Neural-network predictions for materials that may not exist

ML-r²SCAN run on Ag2InAs (Immm), (100) surface finished: surface energy = 0.50 J/m^2
ML-r2SCAN+rVV10 run on Ca2Zn3Ga5 intermetallic (Ibam, No. 72), (110) facet finished: surface energy = 1.08 J/m^2
ML-GGA-PBEsol run on Zr2Pd2Au intermetallic (Cmcm, No. 63), (010) facet finished: surface energy = 1.67 J/m^2
ML-r²SCAN run on La3RuGe2 (lanthanum ruthenium germanide) (Pnma, No. 62), (210) facet finished: surface energy = 0.85 J/m^2
ML-r²SCAN run on MgAu2O4 (magnesium gold oxide) (P21/c, No. 14), (101) facet finished: surface energy = 1.12 J/m^2
ML-r²SCAN run on SiS2 (I41/acd), (114) surface finished: surface energy = 0.42 J/m^2
ML-r²SCAN run on CaRh3Si2 (calcium rhodium silicide) (Imma, No. 74), (001) facet finished: surface energy = 1.93 J/m^2
ML-r²SCAN run on Mo2Se3 (molybdenum selenide) (C2/m, No. 12), (100) facet finished: surface energy = 0.19 J/m^2